Learned estimates of DFT results for known or invented materials (not simulated directly)

gallium(III) sulfide (Ga2S3) (#185) | ML-r²SCAN | valence-band hole effective mass 1.63 m0
glassy iron-zirconium-molybdenum-boron (60 at.% Fe, 9 at.% Zr, 4 at.% Mo and 27 at.% B) | ML-r²SCAN (remark: a learned potential made the glass) | ΔE_f -0.04 eV per atom
P63/mmc MoS2(0001) on Cmc21 Al4CO4(010) | ML-r²SCAN+rVV10 with HSE06 band edges | valence band offset (MoS2 relative to Al4CO4) 2.69 eV
junction between zinc sulfide and In0.1875Ga0.8125P0.875As0.125, (110) orientation, at the in-plane lattice constant of ZnS0.5Se0.5 | ML-HSE06+SOC (remark: this method failed a lab check) | conduction band offset (In0.1875Ga0.8125P0.875As0.125 relative to ZnS) 0.07 eV
LuW2Mo (P4/nmm) | ML-PBEsol | ρ(300 K) 24.8 μΩ-cm
silver subfluoride (10-10)/cubic cadmium sulfide (110) stack | ML-r²SCAN+rVV10 with HSE06 band edges (remark: this method failed a lab check) | φ_Bn 0.63 eV
Rb2Pt(CN)4 (Imma), interstitial H | ML-HSE06 (remark: further charges may be stable) | acceptor ionization energy (0/-) 3.02 eV
lithium (110) in contact with bixbyite-structured indium oxide (110) | ML-r²SCAN+rVV10 (remark: this method failed a lab check) | reversible work per unit area to separate the interface into two free surfaces 2.54 J/m^2